Estimated by a model fitted to DFT

SiC (F-43m), titanium interstitial migration, 3C, 3+ charge state
functional: surrogate DFT-HSE06
migration barrier: 2.87 eV